Surrogate-model predictions

ZnO (P63mc), vacancy-mediated Nb diffusion, wurtzite, on Zn's site, paired with a vacancy of Zn, charge +1 / ML-r2SCAN / hopping barrier for long-range diffusion 1.77 eV
wurtzite GaN (P63mc), Ca_Ga substitution paired with a C_i interstitial / ML-HSE06 (remark: shallow levels aren't counted) / transition level above valence band (0/-1) 2.37 eV
beta-Ga2O3 (C2/m), 1NN complex of the Ta_Ga substitutional defect with the Li_Ga substitutional defect / surrogate HSE06 / binding energy of the complex formed via Li_Ga(-2) + Ta_Ga(+2) → Li_Ga–Ta_Ga(0) 2.03 eV
diamond cubic Si, nearest-neighbor pair of a Li_i interstitial and substitutional phosphorus on the silicon sublattice / ML-estimated HSE06 / binding energy for P_Si(+1) + Li_i(+1) + 2 e⁻ → P_Si–Li_i(0) -0.01 eV
monoclinic HfO2 (P21/c), Si_O-V_O complex / ML-predicted HSE06 (remark: shallow levels aren't counted) / ε(+6/+4) referenced to the valence band edge 2.1 eV
corundum (Al2O3), 1NN complex of the Sn-on-Al substitution with the Ge-on-Al substitution / ML-predicted HSE06 / fixed-charge binding energy (q = +2) -0.45 eV
monoclinic ZrO2, Ag on Zr's site next to F on O's site / ML-estimated HSE06 / stabilization energy of the pair in Ag_Zr(-3) + F_O(+1) → Ag_Zr–F_O(-2) 1.21 eV
rutile SnO2, Be_Sn substitutional defect paired with one Ta atom in place of a host Sn atom at nearest-neighbour distance / ML-HSE06 / binding energy (positive if they attract) (Be_Sn(-1) + Ta_Sn(+1) → Be_Sn–Ta_Sn(0)) 0.89 eV
A-type La2O3, La-on-O substitution and the H_i defect on neighbouring sites / estimated HSE06 / binding energy of the complex formed via La_O(+5) + H_i(+1) → La_O–H_i(+6) -0.38 eV
α-quartz SiO2 (P3221), single F atom replacing O with one Na atom in an interstitial position as its nearest neighbour / surrogate HSE06 / defect-pair binding energy for F_O(-1) + Na_i(+1) → F_O–Na_i(0) 1.71 eV
4H-CSi, complex of a vanadium dopant on a Si site and an Au dopant on a C site / ML-HSE06 (remark: shallow levels aren't counted) / transition level above valence band (0/-1) 1.68 eV
β-Si3N4, Se_i with charge +2 / surrogate r2SCAN / long-range migration barrier 0.33 eV
wurtzite AlN, As atom occupying a N site next to a N_i interstitial / ML-predicted HSE06 (remark: shallow levels aren't counted) / distance of the 0/-1 level below the conduction band 2.6 eV
h-BN, Mg_B-Co_i complex / ML-HSE06 / energy gain upon Mg_B(-1) + Co_i(0) → Mg_B–Co_i(-1) 1.41 eV